{"compound": "triclinic LaNi₂P₃Se₈S₄", "space_group": "No. 2", "method": "ML-DFT-HSE06", "electronic permittivity": 6.01}
{"compound": "orthorhombic Li₅Mg₃As₂O₁₀", "space_group": "No. 40", "method": "ML-HSE06, on the structure from r2SCAN+U", "electronic permittivity in HSE06": 2.93}
{"compound": "orthorhombic SrAu₂SnS₄", "space_group": "No. 20", "method": "ML-DFT-HSE06", "electronic permittivity": 6.43}
{"compound": "orthorhombic ZnBeAlPN₄", "space_group": "No. 33", "method": "ML-DFT-r2SCAN", "electronic permittivity": 4.50}
{"compound": "Ca2ZnCdSe4", "space_group": "I-42m", "method": "ML-DFT-r2SCAN", "electronic permittivity by r2SCAN": 4.93}
{"compound": "rock-salt SrPo", "method": "ML-DFT-HSE06", "electronic permittivity": 6.17}
{"compound": "K6YAuO4", "space_group": "P2", "method": "ML-DFT-r2SCAN", "electronic permittivity by r2SCAN": 3.38}
{"compound": "Li5GaF8", "space_group": "Cmmm", "method": "ML-DFT-HSE06", "electronic permittivity": 1.97}